# A fitted model's guesses for materials that may not exist

[ML-r2SCAN with HSE06 band edges] Ba2Y2O5 (space group C2/m), Cl on O's site, in the growth that favours it most (remark: further charges may be stable): formation energy at the VBM for charge state 0 = 2.92 eV